# Output of a DFT surrogate for known or invented materials (not calculations)

* 1L HfSe2 on a Sc(10-10) electrode: ML-r2SCAN+rVV10 with HSE06 band edges (remark: this method failed a lab check) n-type Schottky barrier 0.27 eV
* 1L α-In2Se3 (octahedral In down) on a 1T-TaS2 electrode: ML-r2SCAN+rVV10 with HSE06 band edges (remark: this method failed a lab check) n-type Schottky barrier 0.01 eV
* monolayer WSSe (Se side down) on Cu3Au(111): ML-r2SCAN+rVV10 with HSE06 band edges (remark: this method failed a lab check) n-type Schottky barrier 0.91 eV
* monolayer PbI2 on TaSe2: ML-r2SCAN+rVV10 with HSE06 band edges (remark: this method failed a lab check) n-type Schottky barrier 1.36 eV
* 1L GaTe on an Ir(110) electrode: ML-r2SCAN+rVV10 with HSE06 band edges (remark: this method failed a lab check) n-type Schottky barrier 0.85 eV
* 1L GeS on a Pb(100) electrode: ML-r2SCAN+rVV10 with HSE06 band edges (remark: this method failed a lab check) n-type Schottky barrier 0.88 eV
* 1L MoS2 on a VN(100) electrode: ML-r2SCAN+rVV10 with HSE06 band edges (remark: this method failed a lab check) n-type Schottky barrier 0.22 eV
* 1L ZrS2 on an As(01-12) electrode: ML-r2SCAN+rVV10 with HSE06 band edges (remark: this method failed a lab check) n-type Schottky barrier 0.27 eV
* 1L HfSe2 on a Mo(111) electrode: ML-r2SCAN+rVV10 with HSE06 band edges (remark: this method failed a lab check) n-type Schottky barrier 0.21 eV
* 1L PdSe2 on a Td-WTe2 electrode: ML-r2SCAN+rVV10 with HSE06 band edges (remark: this method failed a lab check) n-type Schottky barrier 1.09 eV
* 1L PdSe2 on a Cu(111) electrode: ML-r2SCAN+rVV10 with HSE06 band edges (remark: this method failed a lab check) n-type Schottky barrier 0.91 eV
* 1L MoTe2 on a Rh(111) electrode: ML-r2SCAN+rVV10 with HSE06 band edges (remark: this method failed a lab check) n-type Schottky barrier 0.81 eV